Surrogate-model predictions

Task: estimate the ML-predicted HSE06 result for one Cd atom in place of a host Hf atom next to the S_O substitutional defect in Hf0.5Zr0.5O2 in hafnia's polar orthorhombic form, with Hf and Zr in alternate (001) planes (remark: shallow levels aren't counted).
Answer: (0/-2) level measured from the valence band maximum 2.56 eV

Task: estimate the surrogate HSE06 result for the B-on-Si substitution and the C_N substitutional defect side by side in beta-Si3N4 (remark: shallow levels aren't counted).
Answer: E(-1/-2) − E_VBM 3.25 eV

Q: What does estimated HSE06 give for Y on the Ga sublattice immediately neighbouring one Zn atom in place of a host Ga atom in wurtzite GaN in P63mc (remark: shallow levels aren't counted)?
A: The 0/-1 level, VBM-referenced is 0.4 eV.

Q: What does ML-predicted HSE06 give for a Sn_Hf substitution beside La at a Hf site in HfO2 in Pca21 (remark: shallow levels aren't counted)?
A: The ε(-1/-3) referenced to the valence band edge is 4.78 eV.

Q: What does ML-estimated HSE06 give for Lu on Ti's site next to Zn on Ti's site in rutile TiO2 (remark: shallow levels aren't counted)?
A: The E(0/-1) − E_VBM is 0.51 eV.

Q: What does estimated HSE06 give for Se replacing an O atom beside substitutional Re on the Zr sublattice in monoclinic ZrO2 (remark: shallow levels aren't counted)?
A: The -1/-2 thermodynamic level (from VBM) is 4.72 eV.

Q: What does surrogate HSE06 give for the nearest-neighbour pair of Ge substituting for Ga and an extra C atom between lattice sites in monoclinic Ga2O3 (remark: shallow levels aren't counted)?
A: The +2/+1 level relative to the VBM is 2.81 eV.

Q: What does surrogate HSE06 give for Na replacing a Sr atom beside a Ge_Sr substitution in antiferrodistortive SrTiO3 (remark: shallow levels aren't counted)?
A: The +1/-1 thermodynamic level (from VBM) is 2.34 eV.

Task: estimate the ML-estimated HSE06 result for the Ga_F-Re_Ca complex in fluorite CaF2 (remark: shallow levels aren't counted).
Answer: +7/+6 charge-state transition energy above the VBM 2.06 eV

Q: What does ML-estimated HSE06 give for one S atom in place of a host O atom in the first coordination shell of B on the Al sublattice in rhombohedral LaAlO3 in R-3c (remark: shallow levels aren't counted)?
A: The thermodynamic charge transition level (+2/0) from the valence band is 1.75 eV.

Task: estimate the estimated HSE06 result for C on Si's site next to Na on Si's site in α-quartz SiO2 (remark: shallow levels aren't counted).
Answer: (0/-1) level measured from the valence band maximum 2.14 eV

Q: What does estimated HSE06 give for S occupying one O site in the first coordination shell of a single Sr atom replacing Al in α-Al2O3 (remark: shallow levels aren't counted)?
A: The +5/+4 level relative to the VBM is 0.27 eV.

Q: What does surrogate HSE06 give for Na on the In sublattice and the Sr_Ga substitutional defect on neighbouring sites in crystalline InGaZnO4, with Ga and Zn ordered in rows (remark: shallow levels aren't counted)?
A: The ε(0/-1) above the valence band maximum is 0.83 eV.

Q: What does ML-estimated HSE06 give for an extra H atom between lattice sites paired with the Be-on-C substitution at nearest-neighbour distance in 4H-SiC (remark: shallow levels aren't counted)?
A: The 0/-1 ionization level above the VBM is 0.88 eV.

Task: estimate the ML-estimated HSE06 result for an interstitial vanadium atom complexed with substitutional Al in cubic diamond (C) (remark: shallow levels aren't counted).
Answer: acceptor ionization energy (0/-1) 4.65 eV

Q: What does ML-predicted HSE06 give for W on Hf's site next to Zr on Si's site in zircon-type HfSiO4 (remark: shallow levels aren't counted)?
A: The transition level above valence band (+2/+1) is 2.92 eV.

Q: What does ML-predicted HSE06 give for a Fe_Si substitution beside Cd replacing a Si atom in Si-I (remark: shallow levels aren't counted)?
A: The 0/-1 ionization level above the VBM is 0.7 eV.

Task: estimate the ML-estimated HSE06 result for a complex of one N atom in an interstitial position and Ca on the Al sublattice at nearest-neighbour separation in wurtzite AlN in P63mc (remark: shallow levels aren't counted).
Answer: location of ε(+2/+1) above the valence band edge 1.05 eV

Q: What does estimated HSE06 give for the 1NN complex of substitutional Pd on the Ge site with a single Zn atom replacing Ge in diamond-cubic Ge in Fd-3m (remark: shallow levels aren't counted)?
A: The 0/-1 charge-state transition energy above the VBM is 0.16 eV.

Q: What does ML-estimated HSE06 give for the Na_Ce-Sc_Ce pair in ceria (CeO2) (remark: shallow levels aren't counted)?
A: The position of the -1/-2 level above the VBM is 1.12 eV.

Task: estimate the surrogate HSE06 result for a nearest-neighbor pair of Ti in place of one Mg atom and Al at a Mg site in rock-salt MgO (remark: shallow levels aren't counted).
Answer: (+2/+1) level measured from the valence band maximum 4.51 eV

Task: estimate the ML-HSE06 result for a complex of Ba substituting for B and a V_As vacancy in zinc-blende BAs (remark: shallow levels aren't counted).
Answer: 0/-1 ionization level above the VBM 1.39 eV

Q: What does ML-estimated HSE06 give for the Ga_P-P_In pair in zinc-blende InP (remark: shallow levels aren't counted)?
A: The position of the +2/+1 level above the VBM is 0.3 eV.

Q: What does ML-HSE06 give for the Ge_Y-Sc_Y pair in cubic Y2O3 (remark: shallow levels aren't counted)?
A: The -2/-3 thermodynamic level (from VBM) is 5.22 eV.